Properties predicted by machine learning for materials that may not exist (not first-principles results):

tetragonal AgGaTe₂(110) deposited on tetragonal InPS₄(100) was studied in ML-r2SCAN+rVV10 with HSE06 band edges, where its valence band step from InPS₄ to AgGaTe₂ equals 1.77 eV. cubic ZnS(100) deposited on cubic C(100) was studied in ML-r2SCAN+rVV10 with HSE06 band edges, where its valence band step from C to ZnS equals -0.48 eV.